Surrogate-model predictions

Crystal & Space group & Case & Theory & Remark & Result \\
\hline
HfO2 & Pca21 & Te on O's site next to Y on Hf's site & ML-HSE06 & - & complex binding energy for neutral defects (> 0 is attractive) 1.62 eV \\
hexagonal La$_2$O$_3$ & - & C–C complex ($\mathrm{C_{O}}$–$\mathrm{C_{i}}$) & ML-estimated HSE06 & shallow levels aren't counted & transition level ε(+8/+6) measured from the VBM 1.69 eV \\